Sr2ZnSbP [Cmc21] (at 300 K) was studied in ML-r2SCAN+rVV10, where its isotopically pure lattice thermal conductivity equals 2.13 W/(m K).

Within ML-r²SCAN, Sc3MnAlSe7 [P63] (at 300 K) is found to have an isotopically pure lattice thermal conductivity of 1.50 W/(m K).

Al$_3$Si$_3$AsP$_2$ [Cc, No. 9] (for T = 300 K) was studied in ML-r²SCAN, where its isotopically pure lattice thermal conductivity equals 45 W/(m K).

HfTa$_2$O$_7$ [P6$_3$/m, No. 176] (for T = 300 K) was studied in ML-r²SCAN, where its isotopically pure lattice thermal conductivity equals 3.04 W/(m K).

PbTeO$_4$ [C2/c, No. 15] was studied in ML-r²SCAN, where its mean lattice thermal conductivity with one isotope of each element at 300 K by the Boltzmann equation in r2SCAN equals 3.17 W/(m K).

PbB$_4$O$_7$ [Pmmm, No. 47] was studied in ML-r²SCAN, where its mean lattice thermal conductivity with one isotope of each element at 300 K by the Boltzmann equation in r2SCAN equals 10.9 W/(m K).

Ca$_5$SSe$_4$ [P3m1, No. 156] (for T = 300 K) was studied in ML-r2SCAN+rVV10, where its isotopically pure lattice thermal conductivity equals 5.5 W/(m K).

Within ML-r²SCAN, SrO2 [Pa-3] (at 300 K) is found to have an isotopically pure lattice thermal conductivity of 4.9 W/(m K).

Mg$_4$Zn$_3$HgTe$_6$O$_2$ [P$\bar{1}$, No. 2] was studied in ML-r2SCAN+rVV10, where its mean lattice thermal conductivity with one isotope of each element at 300 K by the Boltzmann equation in r2SCAN equals 1.45 W/(m K).

Within ML-r²SCAN, CaGa10O16 [P-1] is found to have a mean lattice thermal conductivity with one isotope of each element at 300 K by the Boltzmann equation in r2SCAN of 5.1 W/(m K).

Within ML-r²SCAN, Ag$_2$S [P4$_3$2$_1$2, No. 96] (temperature: 300) is found to have a mean lattice thermal conductivity with one isotope of each element at 300 K by the Boltzmann equation in r2SCAN of 0.55 W/(m K).

Within ML-r2SCAN+rVV10, K3Ba2UTe6 [C2/m] (at 300 K) is found to have an isotopically pure lattice thermal conductivity of 1.24 W/(m K).

Ga$_{10}$Sn$_5$Te$_3$Se$_2$ [P2$_1$, No. 4] (for T = 300 K) was studied in ML-r2SCAN+rVV10, where its isotopically pure lattice thermal conductivity equals 5.9 W/(m K).

AlZnCrSe$_6$S [Imma, No. 74] (for T = 300 K) was studied in ML-r²SCAN, where its isotopically pure lattice thermal conductivity equals 4.1 W/(m K).

Mg$_2$ZnTeS$_2$ [Cmc2$_1$, No. 36] was studied in ML-r2SCAN+rVV10, where its mean lattice thermal conductivity with one isotope of each element at 300 K by the Boltzmann equation in r2SCAN equals 9.4 W/(m K).

Within ML-r2SCAN+U, MgCoP$_2$O$_7$ [P$\bar{1}$, No. 2] (for T = 300 K) is found to have an isotopically pure lattice thermal conductivity of 4.7 W/(m K).